However they are worded, all statements below give machine-learned estimates of the named method's results, not calculations or measurements. Some random noise has been added.

We consider Zn on a host lattice site at the interface of silicon(001) with an overlayer of a-Zr₀.₉Y₀.₁O₁.₉₅ (remark: an idealized interface; a learned potential made the glass), for which the surrogate r²SCAN interfacial segregation energy (energy at the preferred interface site, taking the semiconductor interior as zero) is about 0.2 eV.
If you need the segregation energy (energy change on moving the dopant from inside the semiconductor to its most stable interface site) for the Mo_i defect at the junction of tungsten digermanide and silicon(001) (remark: an idealized interface), surrogate r²SCAN gives about -1.9 eV.
Next is the europium/silicon(001) heterointerface hosting a single Be atom replacing Si (remark: an idealized interface), where surrogate r²SCAN puts the solute segregation energy (energy with the dopant at its preferred interface site less that with it in the semiconductor) at about -2.4 eV.
Checked the surrogate r²SCAN minimum segregation energy (interface minus semiconductor interior, at the most favourable site) for Ge at a site normally held by Si at the plane of contact between strontium and silicon(111) (remark: an idealized interface) and got -0.37 eV.
In the surrogate r²SCAN description of an interface between YPb₂ (relaxed from COD 1523371) and SiGe(110) containing one C atom in place of a host Si atom (remark: an idealized interface), the energy of segregation (dopant at the optimal interface site minus dopant in the semiconductor) is about -1.0 eV.
Note on one Sb atom in place of a host Si atom at the interface of lead on silicon(111) (remark: an idealized interface): segregation energy per dopant atom with surrogate r²SCAN is -1.3 eV.
We consider Pd at an interstitial site at an interface site in the CaBi₂/silicon(001) stack (remark: an idealized interface), for which the surrogate r²SCAN segregation energy per atom (most stable interface position minus a position inside the semiconductor) is -1.3 eV.
